Q: What does ML-r²SCAN+rVV10 give for amorphous La-Si-O (cation ratio La:Si = 94:6) (remark: a learned potential made the glass)?
A: The density is 6.1 g/cm³.

Task: estimate the ML-DFT (r2SCAN) result for Ba3Nb9GeO26 (P21/c).
Answer: static dielectric constant 45

Task: estimate the ML-r²SCAN+rVV10 result for orthorhombic Ba₃Se₂S (Immm) (temperature: 300 K).
Answer: isotopically pure lattice thermal conductivity 6 W/(m K)

Task: estimate the ML-DFT (r2SCAN) result for Nb4Sn3 (I4/mmm).
Answer: shear modulus 69 GPa

Q: What does ML-r²SCAN with hybrid band edges give for a Tb₀.₉Ba₀.₁O₁.₄₅/GaN gate stack (remark: a learned potential made the glass; this method failed a lab check; 4f levels left out)?
A: The electron barrier is 1.3 eV.

Task: estimate the ML model of the study of adsorption in HSE06+D4 (starting from r²SCAN's structures) result for a (011) slab of orthorhombic CaMgGa₂ (Pnma).
Answer: adsorption energy of OH by HSE06+D4 -1.8 eV

Task: estimate the ML model of a dielectric-dependent hybrid+SOC result for β-AlGaO3/β-AlIn0.25Ga0.75O3 on β-Al0.25Ga1.75O3(010) (remark: this method failed a lab check).
Answer: electron barrier from the first layer into the second -0.5 eV

Task: estimate the ML-HSE06+SOC result for ZnS0.5Te0.5/In0.4375Al0.125Ga0.4375As on GaAs0.3125Sb0.6875(001) (remark: this method failed a lab check).
Answer: hole barrier from the first layer into the second -0.4 eV

Q: What does ML-hybrid DFT (HSE06) give for orthorhombic Bi₂SnO₅ (Pnma)?
A: The electronic permittivity is 5.3.

Q: What does ML-r²SCAN with HSE06's shift give for amorphous Si-Ge-Se (34 at.% Ge and 24 at.% Se, balance Si) (remark: a learned potential made the glass; this method failed a lab check)?
A: The predicted Tauc gap is 1.0 eV.

Task: estimate the ML-r²SCAN with HSE06 band edges result for La5Si3 on β-Ga2O3(-201) (remark: this method failed a lab check).
Answer: electron barrier -0.3 eV

Task: estimate the ML-DFT (r2SCAN) result for tetragonal Bi₂PdO₄ (P4/ncc) (temperature: 300 K).
Answer: isotopically pure lattice thermal conductivity 5 W/(m K)

Q: What does ML-r²SCAN+rVV10 give for a neutral rubidium-site vacancy (V_Rb) in orthorhombic Rb₅AgP₂ (Immm) (Rb-rich regime)?
A: The formation energy is 1.1 eV.

Task: estimate the ML-DFT (r2SCAN) result for Y24V2Ge9P3S15 (P63/mmc).
Answer: formation energy -1.8 eV/atom

Q: What does ML-r²SCAN+rVV10 with HSE06 band edges give for the BaHfN₂ (001)/Si (110) heterointerface, coincidence cell 3?
A: The valence offset (film less substrate) is 0.1 eV.

Q: What does ML-r²SCAN+rVV10 with HSE06 band edges give for Zn (0001) on a SrO-ended SrTiO₃ (001) (cubic perovskite structure) substrate?
A: The electron barrier is 0.8 eV.